Estimates for ideal, clean interfaces

cubic Pd₃Sn (110) on a tetragonal Pd₄S (100) substrate was studied in surrogate r2SCAN+rVV10, where its work of separation (WoS) equals 3.1 J/m2. 3C-Ag (111) on a tetragonal CuGaS₂ (110) substrate was studied in surrogate r2SCAN+rVV10 (remark: this method failed a lab check: work of separation), where its work of separation (WoS) equals 1 J/m2.